ML-HSE06 gives the Cu_La defect in CuLa3Se7Sn (P6_3, No. 173) (remark: further charges may be stable) a transition level above valence band (0/-1) of 0.23 eV.
ML-HSE06 gives the V_S defect in BaLa2MnS5 (I4/mcm, No. 140) (remark: further charges may be stable) a transition level above valence band (0/-1) of 2.57 eV.
ML-DD-RSH-CAM predicts that Mg on Ca's site in CaLaAsTe (R3m) (remark: further charges may be stable) has a transition level above valence band (0/-1) of 1.58 eV.
ML-HSE06 predicts that the Ga_Ge defect in orthorhombic Ge3Ru2 (remark: further charges may be stable) has a transition level above valence band (0/-1) of 0.00 eV.
ML-r²SCAN with HSE06 band edges gives the Sb_i defect in K18P5Sb (P-6m2, No. 187) (remark: further charges may be stable) a transition level above valence band (0/-1) of 0.70 eV.
ML-r²SCAN+rVV10 with HSE06 band edges gives the As_S defect in germanium(IV) sulfide (P4_2/nmc, No. 137) (remark: further charges may be stable) a transition level above valence band (0/-1) of 1.57 eV.
ML-r²SCAN with HSE06 band edges predicts that the Sr_Ba defect in Ba2O5W (Pnma, No. 62) (remark: further charges may be stable) has a transition level above valence band (0/-1) of 4.22 eV.
ML-HSE06 predicts that the Mn_Mo defect in indium(III) molybdate (Pba2, No. 32) (remark: further charges may be stable) has a transition level above valence band (0/-1) of 2.41 eV.
ML-HSE06 predicts that the P_S defect in Al2Cu2STe3 (C2, No. 5) (remark: further charges may be stable) has a transition level above valence band (0/-1) of 0.30 eV.
ML-r²SCAN+rVV10 with HSE06 band edges gives the V_Se defect in Ba5In2Se6 (R-3m, No. 166) (remark: further charges may be stable) a transition level above valence band (0/-1) of 1.69 eV.
ML-DD-RSH-CAM predicts that the N_O defect in MgO6PtSr3 (R-3c, No. 167) (remark: further charges may be stable) has a transition level above valence band (0/-1) of 3.20 eV.
ML-HSE06 predicts that the H_i defect in O8RhSr4Ta (Cmmm, No. 65) (remark: further charges may be stable) has a transition level above valence band (0/-1) of 2.61 eV.
ML-r²SCAN with HSE06 band edges gives the S_In defect in CaIn4S7 (Pmn2_1, No. 31) (remark: further charges may be stable) a transition level above valence band (0/-1) of 1.25 eV.
ML-DD-RSH-CAM predicts that the V_S defect in BLi5S4 (Pmmn, No. 59) (remark: further charges may be stable) has a transition level above valence band (0/-1) of 4.72 eV.
ML-r²SCAN with HSE06 band edges predicts that the V_Mg defect in Cd11MgS16Zn4 (I-42m, No. 121) (remark: further charges may be stable) has a transition level above valence band (0/-1) of 1.05 eV.
ML-r²SCAN with HSE06 band edges predicts that the Co_Mg defect in BaMgO8Si2Sr2 (P-3m1, No. 164) (remark: further charges may be stable) has a transition level above valence band (0/-1) of 4.85 eV.
ML-HSE06 predicts that the V_Rb defect in H3NO3PRb (P6_3, No. 173) (remark: further charges may be stable) has a transition level above valence band (0/-1) of 0.93 eV.
ML-r²SCAN+rVV10 with HSE06 band edges predicts that N on Se's site in Ba3InSe4Br (I4/mcm) (remark: further charges may be stable) has a transition level above valence band (0/-1) of 1.32 eV.
ML-r²SCAN with HSE06 band edges predicts that the H_i defect in titanium cobalt antimonide (F-43m, No. 216) (remark: further charges may be stable) has a transition level above valence band (0/-1) of 1.39 eV.
ML-r²SCAN+rVV10 with HSE06 band edges gives the Si_Al defect in AgAl2CuTe4 (I-42m, No. 121) (remark: further charges may be stable) a transition level above valence band (0/-1) of 1.08 eV.
ML-r²SCAN with HSE06 band edges gives the Cs_Ba defect in BaO5PtSm2 (P4/mbm, No. 127) (remark: further charges may be stable; 4f levels left out) a transition level above valence band (0/-1) of 0.59 eV.
ML-DD-RSH-CAM predicts that Lu on Bi's site in Lu3BiS6 (Ia-3) (remark: further charges may be stable) has a transition level above valence band (0/-1) of 2.62 eV.
ML-DD-RSH-CAM predicts that the N_O defect in O5Pb3Ti (P4/nmm, No. 129) (remark: further charges may be stable) has a transition level above valence band (0/-1) of 1.11 eV.
ML-r²SCAN with HSE06 band edges predicts that Ni on Ga's site in BaSr2GaO4F (I4/mcm) (remark: further charges may be stable) has a transition level above valence band (0/-1) of 2.87 eV.